formula	method	remark	hole barrier from the film into the substrate [eV]
BeO(10-10) (P63mc)/AlSb(111)A (F-43m) heterointerface, lattice match 3	ML-r2SCAN+rVV10 with HSE06 band edges	-	-4.89
HgI2(001) (P42/nmc)/MgTiO3(01-12) (R-3) heterointerface	ML-r2SCAN+rVV10 with HSE06 band edges	-	1.15
Tl2PtCl6(111) (Fm-3m)/Ge(110) (Fd-3m) heterointerface	ML-r2SCAN+rVV10 with HSE06 band edges	-	-1.88
CaTiO3(100) (Pnma)/CaMg2As2(0001) (P-3m1) heterointerface	ML-r2SCAN+rVV10 with HSE06 band edges	-	-3.62
NbRuSb(110) (F-43m)/RbF(100) (Fm-3m) heterointerface	ML-r2SCAN+rVV10 with HSE06 band edges	-	6.02
MoSe2(0001) (P63/mmc)/YOF(0001) (R-3m) heterointerface, lattice match 3	ML-r2SCAN+rVV10 with HSE06 band edges	-	2.17
Rb2PtS2(011) (Immm)/SrCuAs(10-10) (P63/mmc) heterointerface, lattice match 2	ML-r2SCAN+rVV10 with HSE06 band edges	-	-1.73
Cr2O3(01-12) (R-3c)/NaI(110) (Fm-3m) heterointerface	ML-r2SCAN+rVV10 with HSE06 band edges	-	-0.48
Rb2O(111) (Fm-3m)/BeO(10-10) (P63mc) heterointerface	ML-r2SCAN+rVV10 with HSE06 band edges	-	5.66
Fm-3m NaBr(100) on Fm-3m GeTe(111)	ML-r2SCAN+rVV10 with HSE06 band edges	-	-2.87
I41/amd ThSiO4(100) on I4/mmm Ba2ZnN2(001)	ML-r2SCAN+rVV10 with HSE06 band edges	-	-4.88
Tb2O2Te(101) (I4/mmm)/BaSnO3(110) (Pm-3m) heterointerface	ML-r2SCAN+rVV10 with HSE06 band edges	4f levels left out	2.79
InSb(110) (F-43m)/Ag2BaS2(0001) (P-3m1) heterointerface	ML-r2SCAN+rVV10 with HSE06 band edges	-	0.96
Ge(110) (Fd-3m)/ScN(100) (Fm-3m) heterointerface	ML-r2SCAN+rVV10 with HSE06 band edges	-	0.77
AlInP2(112) (P-4m2) [zincblende (110)]/NaYS2(10-14) (R-3m) heterointerface, lattice match 3	ML-r2SCAN+rVV10 with HSE06 band edges	-	1.25
Th3Sb4(110) (I-43d)/Cu2SiS3(010) (Cc) heterointerface	ML-r2SCAN+rVV10 with HSE06 band edges	-	0.80
InI(010) (Cmcm)/MgCl2(0001) (P-3m1) heterointerface	ML-r2SCAN+rVV10 with HSE06 band edges	-	4.42
Gd2Ti2O7(100) (Fd-3m)/MgSiN2(100) (Pna21) heterointerface	ML-r2SCAN+rVV10 with HSE06 band edges	4f levels left out	-1.68
CsF(100) (Fm-3m)/GaN(111)A (F-43m) heterointerface	ML-r2SCAN+rVV10 with HSE06 band edges	-	-3.76
MoS2(0001) (P63/mmc)/Y2Ti2O7(100) (Fd-3m) heterointerface	ML-r2SCAN+rVV10 with HSE06 band edges	-	1.31
AgBr(111) (Fm-3m)/LiF(100) (Fm-3m) heterointerface	ML-r2SCAN+rVV10 with HSE06 band edges	-	3.60
ZrGeO4(112) (I41/a)/MgO(100) (Fm-3m) heterointerface, lattice match 2	ML-r2SCAN+rVV10 with HSE06 band edges	-	-0.62
Y2SiO5(11-1) (C2/c)/La2O2S(0001) (P-3m1) heterointerface, lattice match 2	ML-r2SCAN+rVV10 with HSE06 band edges	-	-1.48
CdO(100) (Fm-3m)/Sr2Ge(001) (Pnma) heterointerface	ML-r2SCAN+rVV10 with HSE06 band edges	-	-1.93